compound  space group  case  functional  remark  result
TeSr2AlP3  Cmce  (001) surface  ML-r2SCAN+rVV10  -  E$_{surf}$ 0.61 J/m2
Sr$_2$Zn$_4$Sn$_2$P$_4$Se$_{11}$  R3, No. 146  -  ML-r2SCAN+rVV10  without LO-TO splitting  highest-frequency Γ mode without LO–TO splitting 426 cm⁻¹
GaAs(100) covered by RhTe$_2$  -  -  ML-r²SCAN  -  interfacial energy 0.71 J/m2
La$_2$HfCa  Fm$\bar{3}$m, No. 225  -  ML-r²SCAN  -  enthalpy of formation 0.19 eV/atom
ZnSe(110) covered by ZrNi$_2$Si$_2$  -  -  ML-r2SCAN with HSE06 band edges  this method failed a lab check  electron injection barrier 0.89 eV
AgTe$_3$O$_8$  P2/c, No. 13  -  ML-r2SCAN+U and HSE06  -  low-frequency dielectric constant 17.7
amorphous SiO2/HfO2 with an oxide layer of 75% Ga and 25% Y  -  -  ML-r²SCAN  a learned potential made the glass; this method failed a lab check; the HfO2 is largely crystalline  ΔV$_T$ -0.034 V
junction between Ca$_{0.5}$Pb$_{0.5}$Zr$_{0.5}$Sn$_{0.5}$O$_3$ and K$_{0.5}$Ag$_{0.5}$Nb$_{0.75}$Sb$_{0.25}$O$_3$ on SrHf$_{0.5}$Ge$_{0.5}$O$_3$(001)  -  -  an ML model of a dielectric-dependent hybrid + spin-orbit coupling  this method failed a lab check  CBM of K$_{0.5}$Ag$_{0.5}$Nb$_{0.75}$Sb$_{0.25}$O$_3$ relative to Ca$_{0.5}$Pb$_{0.5}$Zr$_{0.5}$Sn$_{0.5}$O$_3$ -2.31 eV
SrAgMn2O6  C2/c  -  ML-r²SCAN  -  modulus of rigidity 26.9 GPa
BaLaCuO$_2$(AlO$_3$)  P4bm, No. 100  -  ML-r2SCAN, quasi-harmonic to first order  -  r2SCAN-calculated average linear thermal expansivity at room temperature 11.6 ppm/K
junction between InAs$_{1-x}$Sb$_x$ (x = 0.125) and Al$_{0.9375}$Ga$_{0.0625}$As$_{0.3125}$Sb$_{0.6875}$ on InP(001)  -  -  ML-HSE06 + spin-orbit coupling  this method failed a lab check  VBM of InAs$_{0.875}$Sb$_{0.125}$ relative to Al$_{0.9375}$Ga$_{0.0625}$As$_{0.3125}$Sb$_{0.6875}$ 0.11 eV
(10$\bar{1}$)-oriented Pa$_3$Ni$_{10}$Ru$_5$ surface  P$\bar{1}$, No. 2  -  ML-r²SCAN  -  vacuum work function 4.03 eV
amorphous WHfO$_x$N$_y$ (W:Hf = 50:50, O:N = 74:26)  -  -  ML-r2SCAN+rVV10  a learned potential made the glass  energy of formation ΔE$_f$ -2.44 eV/atom
Ba$_2$Sr$_8$In  C2/m, No. 12  -  ML-r²SCAN  -  predicted VBM–CBM gap 0.00 eV
Rb$_2$SiO$_3$  Cmc2$_1$, No. 36  -  ML-r²SCAN  -  effective mass of electrons 0.46 m_e
Ca$_3$AgMg  Cmcm, No. 63  -  ML-r²SCAN  -  plasma energy 4.35 eV
phosphorus in aluminum at 900 K  -  -  ML-r²SCAN  -  grain boundary segregation free energy -0.56 eV
(100)-oriented Eu$_3$Zn$_3$Al surface  Cmcm, No. 63  -  ML-r²SCAN  -  vacuum work function 3.00 eV
amorphous Bi$_{0.89}$La$_{0.11}$O$_{1.5}$  -  -  ML-r²SCAN  a learned potential made the glass  static dielectric constant ε$_0$ 24.3
(110)-oriented V$_3$Au surface  Pm$\bar{3}$n, No. 223  -  ML-r²SCAN  -  vacuum work function 4.16 eV
B$_9$Cr$_9$Si$_{10}$W$_{72}$ glass  -  -  ML-r²SCAN  a learned potential made the glass  energy of formation ΔE$_f$ 0.24 eV/atom
(001)-oriented Li$_3$PtH$_6$ surface  Pnma, No. 62  -  ML-r²SCAN  -  E$_{surf}$ 0.38 J/m2
amorphous Hf57Cu32La11 oxide  -  -  ML-r2SCAN+rVV10  a learned potential made the glass  Young's modulus (Y) 119 GPa
YRh$_2$(110) grown on Nb$_2$O$_5$(100)  -  -  ML-r2SCAN+rVV10  this method failed a lab check  work of separation 2.34 J/m2